Estimates from a network trained on simulations for known or invented materials.

Within ML-r2SCAN meta-GGA, In and Ga on each other's sites in InGaN2 (Pna21) (charge: 0) is found to have an antisite pair formation energy (nearby sites) of 0.1 eV.
Within ML-r2SCAN meta-GGA, a-Ge<sub>14</sub>Sb<sub>15</sub>Se<sub>53</sub>Si<sub>18</sub> (remark: a learned potential made the glass) is found to have a static dielectric constant ε<sub>0</sub> of 12.
Ta<sub>2</sub>AlC/ZnO(10-10) was studied in ML-r2SCAN meta-GGA, where its interfacial energy per unit area (γ<sub>int</sub>) equals -1.7 J m⁻².
LaMn<sub>2</sub>GeC (Cmcm) was studied in ML-r2SCAN meta-GGA, where its intrinsic resistivity at 300 K equals 96 μΩ·cm.
Within ML-HSE06+SOC, an InAs/GaAs<sub>1−x</sub>Sb<sub>x</sub> (x = 0.0625) heterostructure, coherently strained to (001)-oriented Al<sub>0.625</sub>Ga<sub>0.375</sub>Sb (remark: this method failed a lab check) is found to have a valence band discontinuity ΔE<sub>v</sub> (positive if higher in the first layer) of -0.4 eV.
Within ML-r2SCAN meta-GGA, Zn<sub>6</sub>In (Fm-3m) is found to have a formation energy from the elements of 0.1 eV atom⁻¹.
Within ML-r²SCAN+rVV10, a-Hf<sub>0.49</sub>Zr<sub>0.41</sub>Ti<sub>0.1</sub>O<sub>x</sub>N<sub>y</sub> (N/(N+O) = 0.5) (remark: a learned potential made the glass) is found to have a ρ of 7.7 g cm⁻³.
A Ga substitutional on Ti in Ag<sub>2</sub>TiO<sub>3</sub> (Cmcm) was studied in ML-HSE06 hybrid DFT (remark: further charges may be stable), where its ε(0/+) − E<sub>v</sub> equals 0.2 eV.
Within ML-r2SCAN meta-GGA, Co<sub>52</sub>Na<sub>38</sub>Zr<sub>10</sub> metallic glass (remark: a learned potential made the glass) is found to have a ρ of 4.5 g cm⁻³.
The (10-12) surface plane of Rb<sub>2</sub>In<sub>4</sub>Se<sub>7</sub> (P-3c1) was studied in ML-r2SCAN meta-GGA, where its ionization potential equals 5.2 eV.
La6SnAs2Te3 (C2/m) was studied in ML-r²SCAN+rVV10, where its predicted energy gap equals 0.0 eV.
Within ML-r2SCAN meta-GGA, a-Si<sub>0.84</sub>Ge<sub>0.08</sub>Al<sub>0.08</sub>O<sub>1.96</sub> (remark: a learned potential made the glass) is found to have a static dielectric constant ε<sub>0</sub> of 4.0.